Estimated by a model fitted to DFT

## Be (0001)/InTaO4 (−111) (wolframite structure)
ML-predicted r2SCAN+rVV10 results
remark: this method failed a lab check: a work of adhesion's change between two substrates
ideal work of separation: 1.51 J m⁻²

## NiGe (001) [Pnma] with a C (0001) [P63/mmc] overlayer
ML-predicted r2SCAN+rVV10 results
ideal work of separation: 0.39 J m⁻²

## Pd2Ge (10-10) [P-62m] with an Ir (110) [Fm-3m] overlayer
ML-predicted r2SCAN+rVV10 results
ideal work of separation: 4.07 J m⁻²

## FePt (101) [P4/mmm] with a Pd7Se4 (010) [P21212] overlayer
ML-predicted r2SCAN+rVV10 results
ideal work of separation: 2.27 J m⁻²

## Ta3AlC2 (0001) [P63/mmc] with a HoTe (100) [Fm-3m] overlayer
ML-predicted r2SCAN+rVV10 results
ideal work of separation: 2.24 J m⁻²

## TlCl (110) [Pm-3m] with a ZrSi2 (021) [Cmcm] overlayer
ML-predicted r2SCAN+rVV10 results
remark: this method failed a lab check: work of separation
ideal work of separation: 0.54 J m⁻²

## XeF2 (101) [I4/mmm] with a V3B2 (100) [P4/mbm] overlayer
ML-predicted r2SCAN+rVV10 results
remark: this method failed a lab check: work of separation
ideal work of separation: 4.71 J m⁻²

## SrTl (110) [Pm-3m] with a NbSi2 (10-10) [P6222] overlayer
ML-predicted r2SCAN+rVV10 results
ideal work of separation: 1.81 J m⁻²

## C2/c BiVO4(11-1) on C2/c Nb2O5(001)
ML-predicted r2SCAN+rVV10 results
ideal work of separation: 0.92 J m⁻²

## P4/nmm WO3(001) on C2/c LiTa3O8(110)
ML-predicted r2SCAN+rVV10 results
ideal work of separation: 0.15 J m⁻²

## Ibam SiS2(010) on R-3 BiI3(01-12)
ML-predicted r2SCAN+rVV10 results
ideal work of separation: 0.2 J m⁻²

## BaNiF6 (11-20) [R-3m] with a MoC (11-20) [P-6m2] overlayer
ML-predicted r2SCAN+rVV10 results
remark: this method failed a lab check: work of separation
ideal work of separation: 2.62 J m⁻²

## P4/nmm ZrS(001) on C2/m Al2O3(100)
ML-predicted r2SCAN+rVV10 results
remark: this method failed a lab check: work of separation
ideal work of separation: 0.41 J m⁻²

## Nb3Si2 (111) [P4/mbm] with a Sr (0001) [P63/mmc] overlayer
ML-predicted r2SCAN+rVV10 results
ideal work of separation: 1.88 J m⁻²

## In (110) [I4/mmm] with a WC (10-11) [P-6m2] overlayer
ML-predicted r2SCAN+rVV10 results
ideal work of separation: 2.46 J m⁻²

## LaZn5 (10-10) [P6/mmm] with a CoPt (001) [P4/mmm] overlayer
ML-predicted r2SCAN+rVV10 results
ideal work of separation: 3.87 J m⁻²

## NdS2 (100) [P21/c] with an ErAs (100) [Fm-3m] overlayer
ML-predicted r2SCAN+rVV10 results
remark: this method failed a lab check: work of separation
ideal work of separation: 1.48 J m⁻²

## AlInAs2 (100) [P-4m2] [zincblende (110)] with a RbMnF3 (100) [Pm-3m] overlayer
ML-predicted r2SCAN+rVV10 results
ideal work of separation: 1.13 J m⁻²

## P6/mmm LaGa2(10-12) on I4/mmm K2MgH4(001)
ML-predicted r2SCAN+rVV10 results
remark: this method failed a lab check: work of separation
ideal work of separation: 0.6 J m⁻²

## Ta3Al2C (100) [P4132] with a Co2Si (001) [Pnma] overlayer
ML-predicted r2SCAN+rVV10 results
ideal work of separation: 4.22 J m⁻²

## I4/mmm Ba4As2O(001) on I4/mmm Sr2ZnN2(001)
ML-predicted r2SCAN+rVV10 results
ideal work of separation: 0.66 J m⁻²

## OsAs2 (010) [Pnnm] with a TiW (100) [Fd-3m] [bcc (100)] overlayer
ML-predicted r2SCAN+rVV10 results
remark: this method failed a lab check: work of separation
ideal work of separation: 3.6 J m⁻²

## Hf (10-10) [P63/mmc] with a CoSi2 (111) [Fm-3m] overlayer
ML-predicted r2SCAN+rVV10 results
ideal work of separation: 4.03 J m⁻²

## P-3m1 Ta2C(01-11) on I-42m Cu2CdSiTe4(103)
ML-predicted r2SCAN+rVV10 results
remark: this method failed a lab check: work of separation
ideal work of separation: 1.98 J m⁻²